These calculated values have been blurred a little, so none is exact

According to approximate DFT-HSE06, the Oᵢ–Zr(Hf) center in monoclinic hafnium oxide has a transition level below conduction band (+2/0) of 4.35 eV.
According to approximate DFT-HSE06, the Fᵢ–Fᵢ center in gallium nitride (remark: the host may rearrange around F_i–F_i(+2); a lower state of F_i–F_i(+2) may be missing; F_i can rearrange into a lower defect) has a binding energy (positive if they attract) (F_i(+1) + F_i(+1) → F_i–F_i(+2)) of 3.67 eV.
According to approximate DFT-HSE06, the La(Zr)–C(O) center in monoclinic zirconia (remark: the host may rearrange around C_O–La_Zr(+5); C_O–La_Zr(+5) may not be converged) has a transition level above valence band (+5/+3) of 2.44 eV.
At the approximate DFT-HSE06 level, Si on Ga's site next to a vacancy of Ga in beta-Ga2O3 [C2/m] (remark: the host may rearrange around Si_Ga–v_Ga(+1); Si_Ga–v_Ga can rearrange into a lower defect) shows a transition level above valence band (+1/-2) of 1.9 eV.
According to approximate DFT-HSE06, the O(C)–N(C) center in 4H-silicon carbide [P6₃mc] has a transition level above valence band (+3/+2) of 1.66 eV.
At the approximate DFT-HSE06 level, the V(Al)–Si(Al) center in θ-alumina (remark: the host may rearrange around Si_Al–v_Al(0)) shows a binding energy (positive if they attract) (between neutral defects) of 5.4 eV.
According to approximate DFT-HSE06, N on O's site next to a vacancy of O in InGaZnO4 [P2/m] (an ordered alloy) (remark: the host may rearrange around N_O–v_O(+4); N_O–v_O(+4) may not be converged) has a transition level above valence band (+4/+2) of 0.55 eV.
At the approximate DFT-HSE06 level, the Sn(Si)–N(O) center in low quartz (silica) (remark: the host may rearrange around N_O–Sn_Si(+3); N_O–Sn_Si(+3) may not be converged) shows a binding energy (positive if they attract) (N_O(+1) + Sn_Si(0) + 2 h⁺ → N_O–Sn_Si(+3)) of 1.12 eV.
According to approximate DFT-HSE06, Cu on Ga's site next to O on As's site in zinc-blende GaAs [F-43m] has a transition level above valence band (0/-1) of 0.24 eV.
At the approximate DFT-HSE06 level, S on Si's site next to Sn on Si's site in diamond cubic Si [Fd-3m] shows a binding energy (positive if they attract) (S_Si(0) + Sn_Si(0) → S_Si–Sn_Si(0)) of 0.41 eV.
At the approximate DFT-HSE06 level, the N(O)–La(Hf) center in hafnon (hafnium silicate) shows a binding energy (positive if they attract) (La_Hf(-1) + N_O(+1) → La_Hf–N_O(0)) of 0.65 eV.
According to approximate DFT-HSE06, F on O's site next to interstitial H in HfZrO4 [Pc] (an ordered alloy) has a binding energy (positive if they attract) (F_O(-1) + H_i(-1) → F_O–H_i(-2)) of 0.74 eV.